Crystal	Symmetry	Method	Estimated band gap [eV]
V2Fe	#189	ML-HSE	0.00
Si2Ge4C3N12	P-42m	ML-HSE	4.27